Ti₃Ru₂Al (space group P4/mmm) | ML-DFT-r2SCAN | R(450 nm) 55 %